Estimated by a model fitted to DFT

compound	system	method	remark	0/-2 charge-state transition energy above the VBM [eV]
polar orthorhombic HfO2	Y on Hf's site next to interstitial Na	ML-predicted HSE06	shallow levels aren't counted	5.72